Estimates, from a fitted model

Columns: ML-estimated energy gap [electron-volts]; ML-estimated enthalpy of formation [eV per atom]; ML-estimated thermal conductivity λ [W/m·K]; ML-estimated electronic permittivity; ML-estimated melting point [K]
CaGe3O4 2.8, -1.9, 3.10, 4.85, 1100
AgBiSrS3 1.4, -1.0, 0.54, 8.7, 1200
In2Fe(PO4)3 3.0, -2.3, 4.04, 3.06, 1400
Ba2Sm2CuH4O8 2.6, -2.4, 1.65, 3.86, 1300
GdFeB5O10 3.7, -2.8, 4.34, 3.10, 1400
Eu2BiInSe5 [No. 36] 1.3, -1.3, 0.71, 9.1, 1300
In0.96Y0.04TaPb2O6 3.1, -2.1, 1.57, 5.8, 1600
HfIAs 0.9, -1.0, 3.10, 8.4, 1600
K3Tm2As2P 1.0, -1.0, 1.55, 6.8, 1400
Na2CoW1.6Te0.4O6 2.1, -2.0, 1.91, 3.96, 1200
Cu2ZnSn0.37Ge0.63S4 1.9, -0.57, 2.80, 7.0, 1300
K2ZrPtCl10 2.2, -1.6, 0.71, 3.13, 670
GeN2SO 3.5, -0.19, 4.84, 3.63, 600
Mn2TeMo0.92W0.08O7 3.0, -1.8, 1.36, 4.07, 1200
PbI1.8Br0.2 2.5, -0.63, 0.422, 7.0, 650
SiAg2TeSe2 1.5, -0.28, 0.234, 7.8, 910
Li0.13Na0.87AsSe2 1.7, -0.61, 0.78, 7.2, 690
AgO4PRb2 3.6, -2.0, 0.89, 2.63, 1000
Lu0.19Yb0.81VO4 3.7, -3.1, 4.01, 3.87, 2100
K2PbBr6 [P21/c] 2.3, -1.3, 0.465, 3.59, 690
Li2EuTeO4 2.6, -2.3, 3.20, 3.94, 1400
K0.04Li1.96IrO3 0.32, -1.6, 4.01, 11.3, 1300
CdGa1.96Al0.04O4 [No. 227] 3.6, -2.0, 6.6, 3.74, 1800
Al0.8Ga0.2As0.8P0.2 2.2, -0.59, 14.2, 8.4, 1800
RbEuGeS4 1.7, -1.4, 1.26, 5.2, 1100
NaIn(BrO3)4 4.8, -0.40, 1.25, 3.24, 610
VP0.9As0.1O 0.24, -1.6, 4.23, 12.5, 1600
CaLa2O4 5.2, -3.6, 2.35, 4.20, 2300
CaC2(ON)2 4.7, -1.3, 4.41, 3.18, 1100
Sm0.0796Y0.7164Sc0.199Eu0.005PO4 7.1, -3.4, 5.1, 3.04, 1800
AlO6As0.25Nb0.75Sr2 3.8, -3.2, 3.73, 4.09, 2200
Al4TlSnBiS10 2.0, -1.0, 0.76, 5.7, 1200